Calculated results with some random noise added

approximate hybrid DFT (HSE06) predicts that the Ti–Al complex ($\mathrm{Ti_{Hf}}$–$\mathrm{Al_{Hf}}$) in baddeleyite-type HfO$_2$ (remark: the host may rearrange around Al_Hf–Ti_Hf(+1)) has a charge-state transition level (+1/0) referenced to the VBM of 0.72 eV.